{"compound": "MnCrGeO6", "space_group": "P4_2nm", "method": "ML-r2SCAN+U", "effective mass of holes [mₑ]": 3.13}